Estimated by a model fitted to DFT

{"compound": "wurtzite zinc oxide", "system": "N_O-Ga_O", "method": "ML-estimated HSE06", "pair binding energy for Ga_O^1+ + N_O^1- ⇌ (Ga_O–N_O)^0 (positive = bound) [eV]": 1.36}
{"compound": "silicon-I", "system": "v_Si-Ag_Si", "method": "ML-HSE06", "pair binding energy for Ag_Si^0 + v_Si^0 ⇌ (Ag_Si–v_Si)^0 (positive = bound) [eV]": 3.02}
{"compound": "beta-gallium oxide", "system": "Mo_Ga-C_O", "method": "ML-predicted HSE06", "pair binding energy for C_O^3+ + Mo_Ga^1+ ⇌ (C_O–Mo_Ga)^4+ (positive = bound) [eV]": -0.59}
{"compound": "rock-salt magnesium oxide", "system": "Zn_Mg-Ti_Mg", "method": "surrogate HSE06", "pair binding energy for Ti_Mg^0 + Zn_Mg^1- ⇌ (Ti_Mg–Zn_Mg)^1- (positive = bound) [eV]": 0.25}